Surrogate-model predictions

| compound | method | ideal work of separation [J/m2] |
|---|---|---|
| cubic Cu₃Au(111)/B2 TmTl(110) interface | ML-r2SCAN+rVV10 | 2.47 |